ML-DFT (r2SCAN) gives the (001) surface of PdBN7 (P-4m2) an E_surf of 0.1 J m-2.